Estimated by a model fitted to DFT

compound  symmetry  case  theory  result
alpha-Al2O3  R-3c  Sb on Al's site next to interstitial vanadium (V, which isn't a vacancy)  ML-predicted HSE06  pairing energy ((Sb(Al)-vanadium(i))^{•••} from Sb(Al)^{••} + vanadium(i)^{•}, energy released on pairing) -0.47 eV
monoclinic HfO2  -  Mo occupying one Hf site adjacent to the Ba_Hf substitutional defect  ML-predicted HSE06  stabilization energy of the pair in Ba_Hf(-2) + Mo_Hf(+1) → Ba_Hf–Mo_Hf(-1) 0.76 eV
β-Ga2O3  -  nearest-neighbour pair of the O monovacancy and the Li interstitial  ML-estimated HSE06  binding energy (positive if they attract) (v_O(0) + Li_i(+1) → v_O–Li_i(+1)) 0.17 eV
wurtzite GaN  P63mc  complex of substitutional Sr on the Ga sublattice and a Fe_i interstitial  ML-estimated HSE06  energy released by the reaction Sr_Ga(0) + Fe_i(+2) → Sr_Ga–Fe_i(+2) 1.39 eV
α-quartz SiO2  -  Si_O-Zr_Si pair  surrogate HSE06  binding energy (positive if they attract) (Si_O(+2) + Zr_Si(0) → Si_O–Zr_Si(+2)) 1.94 eV
hexagonal La2O3  P-3m1  Cl-on-O substitution and the Li-on-La substitution side by side  ML-predicted HSE06  binding energy of the complex formed via Cl_O(0) + Li_La(-2) → Cl_O–Li_La(-2) 1.14 eV
diamond-cubic Ge  Fd-3m  O on Ge's site next to vanadium (V, which isn't a vacancy) on Ge's site  estimated HSE06  association energy for O_Ge^{×} + vanadium_Ge′ -> (O_Ge–vanadium_Ge)′ (> 0 is attractive) 1.41 eV
HfZrO4  Pc  S_O-Cr_i complex, an ordered alloy  ML-predicted HSE06  binding energy (positive if they attract) (S_O(0) + Cr_i(+3) → S_O–Cr_i(+3)) 0.46 eV
4H-SiC  P63mc  nearest-neighbour pair of O on the C sublattice and Mn occupying one Si site  surrogate HSE06  binding energy (positive if they attract) (Mn_Si(-1) + O_C(0) → Mn_Si–O_C(-1)) 1.44 eV
C  Fd-3m  first-neighbour pair formed by the Be interstitial and Ca on the C sublattice  surrogate HSE06  complex binding energy for total charge +2 1.72 eV
InGaZnO4  P2/m  Ca replacing a Ga atom paired with La on the Zn site, an ordered alloy  ML-HSE06  association energy for Ca_Ga(-1) + La_Zn(+1) → Ca_Ga–La_Zn(0) 0.41 eV
monoclinic ZrO2  -  complex of In on the Zr site and a Be_i interstitial  ML-estimated HSE06  pair binding energy for a Fermi level at the host's own trapped hole's level 0.1 eV
molybdenite (MoS2)  P63/mmc  nearest-neighbour pair of Ni at an interstitial site and Re substituting for Mo  surrogate HSE06  pair binding energy for a Fermi level at the valence band's top -0.55 eV
zinc-blende SiGe  F-43m  Ag on the Si site next to a B_Ge substitution, an ordered alloy  surrogate HSE06  energy lowering upon pairing, Ag_Si(0) + B_Ge(-1) → Ag_Si–B_Ge(-1) 0.25 eV
bixbyite In2O3  -  F replacing an O atom beside a Be atom occupying an In site  ML-predicted HSE06  reaction energy gain for Be_In(-1) + F_O(+1) → Be_In–F_O(0) 0.9 eV
diamond cubic Si  -  extra Mn atom between lattice sites and a single C interstitial on neighbouring sites  surrogate HSE06  binding energy in the neutral charge state 2.25 eV